| crystal | space group | system | theory | remark | result |
|---|---|---|---|---|---|
| lead zinc sulfide (PbZn26S27) | F-43m | (110)-oriented surface | ML-r2SCAN+rVV10 | - | surface energy 0.59 J/m2 |
| non-crystalline B18Co73Mo9 | - | - | ML-r2SCAN meta-GGA | a learned potential made the glass | formation energy 0.08 eV/atom |
| F-43m TbNiSb(100)/Pnma LaInO3(110) | - | - | ML-r2SCAN+rVV10 with HSE06 band edges | 4f levels left out | valence offset (film less substrate) 3.22 eV |
| hexagonal lithium iodide (11-28) | - | - | ML-r2SCAN+D4 | - | surface energy 0.22 J/m2 |
| Pnma BiF3(101)/Pna21 MgSiN2(120) | - | - | ML-r2SCAN+rVV10 | this method failed a lab check | work of separation 2.20 J/m² |
| Cr2(HfN2)3 | R-3c | (01-12) surface, from the bulk band edges | ML-HSE06 hybrid DFT | - | ionization potential 4.71 eV |
| Y2O3-doped GeO2 glass (17.6 mol% Y2O3) | - | - | ML-r2SCAN meta-GGA | a learned potential made the glass | formation energy -2.55 eV/atom |
| interface of La0.5Bi0.5Al0.75Sc0.25O3 with KNbO3 grown on PbSnO3(001) | - | - | an ML model of a dielectric-dependent hybrid + spin-orbit coupling | this method failed a lab check | electron barrier from the first layer into the second -1.40 eV |
| NbNi3/diamond(111) metal-semiconductor junction | - | - | ML-r2SCAN with HSE06 band edges | this method failed a lab check | electron barrier 4.29 eV |
| Ir4AgCu3Fe4S12O4 | Imma | - | ML-r2SCAN meta-GGA | - | resistivity at 300 K 148 μΩ cm |
| calcium bismuth oxide (CaBi2O4) | C2/m | - | ML-G0W0 with spin-orbit coupling | - | predicted band gap 3.31 eV |
| interface of Ge with ZnSeTe (25% Te) grown on Si(110) | - | - | ML-HSE06 + spin-orbit coupling | this method failed a lab check | electron barrier from the first layer into the second 0.18 eV |
| P63/mmc Ti(0001)/P21/c LaVO4(001) contact | - | - | ML-r2SCAN+rVV10 with HSE06 band edges | this method failed a lab check | electron barrier 0.66 eV |
| interface of In0.875Ga0.125As0.75Sb0.25 with InPSb (31.25% Sb) grown on InP(001) | - | - | ML-HSE06 + spin-orbit coupling | this method failed a lab check | hole barrier from the first layer into the second 0.14 eV |
| α-In2Se3 monolayer (octahedral In down)/Mo(100) | - | - | ML-r2SCAN+rVV10 | - | unrelaxed work of separation 5.37 J/m² |
| RuMo2SnCu3Nb3 | R3m | - | ML-PBEsol + spin-orbit coupling | - | resistivity at 300 K 67 μΩ cm |
| AuPO4 | P-1 | P and O on each other's sites, charge: 0 | ML-r2SCAN+rVV10 | - | energy to exchange two nearby atoms 10.64 eV |
| Fe/CdSe(10-10) metal-semiconductor junction | - | - | ML-r2SCAN meta-GGA | - | interface energy 3.20 J/m² |
| BaMgH6C5I5Br2 | P1 | - | ML-r2SCAN+rVV10 | - | predicted band gap 2.65 eV |
| AlN (aluminum nitride) | R-3 | Al(N) | ML-r2SCAN with HSE06 band edges | further charges may be stable | transition level above valence band (0/-1) 4.02 eV |
| MgSiRuO5 | C2/m | - | ML-r2SCAN meta-GGA | - | predicted band gap 0.48 eV |
| CaAg on Si(001), with segregated Zn | - | - | ML-r2SCAN with HSE06 band edges | this method failed a lab check | electron barrier 0.25 eV |
| Mo(110)/ZrO2(101) (tetragonal zirconia structure) | - | - | ML-r2SCAN+rVV10 with HSE06 band edges | - | electron barrier 1.53 eV |
| Fm-3m LiF(100) on R-3m CdCN2(01-12) | - | - | ML-r2SCAN+rVV10 with HSE06 band edges | - | valence offset (film less substrate) -3.98 eV |